Predictions of a model fitted to DFT for real and hypothetical materials (not first-principles results)

formula; symmetry; system; theory; remark; result
Be5Sn3; C2/c; Sn_Be–Be_Sn double antisite, charge: 0; ML-r2SCAN; -; close anti-site pair energy 1.5 eV
Pb3ZnO4; R-3c; -; ML-HSE06; -; clamped-ion dielectric permittivity ε(∞) 5.5
vanadium disulfide contact to ML h-BN; -; -; ML-r2SCAN+rVV10; -; unrelaxed W_sep 0.3 J/m²
amorphous Te58Ge20Ti15Zn7 oxide; -; -; ML-r2SCAN with HSE06's shift; "a learned potential made the glass; this method failed a lab check"; predicted Tauc gap energy ET 3.7 eV
amorphous Si52Al38Ge10 oxide; -; -; ML-r2SCAN with HSE06's shift; "a learned potential made the glass; this method failed a lab check"; predicted Tauc gap energy ET 5.6 eV
Y6IrTe2; P-62m; -; ML-r2SCAN; -; resistivity ρ at 300 K 149 micro-ohm cm
Zr3Ir; Pm-3n; -; ML-r2SCAN; -; predicted E_gap 0.0 eV
glassy W17.2Si14.6O43N25.2; -; -; ML-r2SCAN; a learned potential made the glass; zero-frequency dielectric constant 10